compound, theory, remark, formation energy [eV/atom]
NiLaB amorphous alloy (atomic ratio Ni:La:B = 70:22:8), ML-r2SCAN, a learned potential made the glass, -0.21
CoFeGaB amorphous alloy (atomic ratio Co:Fe:Ga:B = 59:14:9:18), ML-r2SCAN, a learned potential made the glass, 0.00
CoGaFeB amorphous alloy (atomic ratio Co:Ga:Fe:B = 63:14:13:10), ML-r2SCAN, a learned potential made the glass, 0.02
a-Y15.1Ti11.5Si5.4Hf3.9O64.2, ML-r2SCAN+rVV10, a learned potential made the glass, -3.57
a-GaAlGeTe (atomic ratio Ga:Al:Ge:Te = 13:7:20:60), ML-r2SCAN+rVV10, a learned potential made the glass, -0.12
amorphous In70Ga20Sn10 oxide, ML-r2SCAN+rVV10, a learned potential made the glass, -1.82
NiTaP amorphous alloy (atomic ratio Ni:Ta:P = 59:28:13), ML-r2SCAN, a learned potential made the glass, -0.32
a-SnAsTe (atomic ratio Sn:As:Te = 18:48:34), ML-r2SCAN+rVV10, a learned potential made the glass, 0.04
a-Hf20.3Si10.4Zr5O50.2N14.1, ML-r2SCAN+rVV10, a learned potential made the glass, -3.01
amorphous Sb21Se79, ML-r2SCAN+rVV10, a learned potential made the glass, -0.03
amorphous Lu oxynitride with 23% N, ML-r2SCAN+rVV10, a learned potential made the glass, -3.16
a-LaGaSe (atomic ratio La:Ga:Se = 38:32:30), ML-r2SCAN+rVV10, a learned potential made the glass, -1.23
a-AgSnSe (atomic ratio Ag:Sn:Se = 38:8:54), ML-r2SCAN+rVV10, a learned potential made the glass, -0.12
amorphous Ge41As20Sb7Sn32, ML-r2SCAN+rVV10, a learned potential made the glass, 0.11
a-ZnSbSe (atomic ratio Zn:Sb:Se = 3:6:91), ML-r2SCAN+rVV10, a learned potential made the glass, 0.03
a-Si23.3Ge6.2P3.3O67.2, ML-r2SCAN+rVV10, a learned potential made the glass, -2.65